amorphous 34.2In2O3·37.6SiO2·28.2GeO2 by ML-r²SCAN+rVV10 (remark: a learned potential made the glass) -> density ρ 5.05 g/cm3
amorphous W17Si8Sb48S27 by ML-r²SCAN+rVV10 (remark: a learned potential made the glass) -> density ρ 6.02 g/cm3
amorphous 65B2O3·35Ta2O5 by ML-r²SCAN+rVV10 (remark: a learned potential made the glass) -> density ρ 4.48 g/cm3
amorphous P95Mg5 oxide by ML-r²SCAN+rVV10 (remark: a learned potential made the glass) -> density ρ 2.56 g/cm3